Learned estimates of DFT results (not first-principles results):

Crystal & Theory & Remark & Threshold shift [V] \\
\hline
amorphous SiO2/HfO2 with an oxide layer of 75% Ta and 25% Mg & ML-r2SCAN meta-GGA & a learned potential made the glass; this method failed a lab check; the HfO2 is largely crystalline & -0.16 \\